This document contains no calculations or measurements, only machine-learned estimates of what each named method would give. Some random noise has been added.

If estimated r2SCAN+rVV10 is used for the Bi(0001)-on-ZrO2(001) (baddeleyite structure) interface carrying C at a coverage of 1.33 ML (remark: this method failed a lab check: a work of adhesion's change between two substrates), the resulting relaxed adhesion energy (work per area to split the interface, minimized over which surface keeps the impurity) is 0.14 J/m2.
The estimated r2SCAN relaxed separation work (lower of the values for leaving the impurity on the film or on the substrate) for the Pd(111)/WO3(010) (monoclinic tungsten trioxide structure) interface after the addition of Zr at 9.0 atoms per nm² (remark: not checked against measurements) is 2.7 J/m².
The value we adopt for the estimated r2SCAN relaxed film-substrate work of separation of the interface between W(110) and WC-ended ζ-Fe2N-type W2C(110) containing 0.77 ML of Mn (remark: not checked against measurements) is about 5.1 J/m².
The estimated r2SCAN prediction for the relaxed work of adhesion of a film of Bi(0001) on tetragonal zirconia-type ZrO2(101) with Cl at an areal density of 12.5 nm^-2 at the interface (remark: not checked against measurements) is 0.05 J/m².
In this work, the work of separation after relaxation for rock salt-type TiN(110) coated with Ag(111), with N at a dose of 9.2e14 cm^-2 at the boundary (remark: this method has passed no lab check, and failed one on pairs that react) at the estimated r2SCAN+rVV10 level is 1.87 J/m2.
Density functional theory with estimated r2SCAN puts the relaxed work of adhesion for CoAl(110) on C54-type TiSi2(111) with 11.1 atoms/nm² of C where the two meet (remark: not checked against measurements) at about 2.0 J/m².
Based on estimated r2SCAN, the relaxed work of separation (impurity left on the energetically preferred surface) for TiN(001) on Zr-ended orthorhombic perovskite-type SrZrO3(010) with S at a coverage of 0.19 ML trapped beneath the film (remark: not checked against measurements) is estimated at about 0.2 J/m².
What does estimated r2SCAN give for the separation energy per unit area (after relaxation, impurity kept on the side that minimizes the energy) of Sn(100)/ζ-Fe2N-type W2C(111) with H at an areal density of 7.1 nm^-2 between film and substrate (remark: not checked against measurements)? 1.1 J/m2.
For Pt(111) in contact with rock salt-type LiCl(110) across an interface containing 6.9e14 atoms/cm² of F (remark: not checked against measurements), we find the estimated r2SCAN work of separation (relaxed, with the impurity staying on whichever surface gives the lower energy) to be about 0.84 J/m2.
What does estimated r2SCAN+rVV10 give for the interfacial work of separation of NiAl(110) bonded to rhenium diboride-type ReB2(10-10) with 4.6 O atoms per square nanometre in between (remark: this method has passed no lab check, and failed one on pairs that react)? 2.63 J/m².
Next is Ti(0001)/CaF2(111) (fluorite structure) with N at 13.5 atoms per nm² between film and substrate (remark: this method failed a lab check: a work of adhesion's change between two substrates), where estimated r2SCAN+rVV10 puts the relaxed work of separation (impurity left on the energetically preferred surface) at 0.3 J/m².
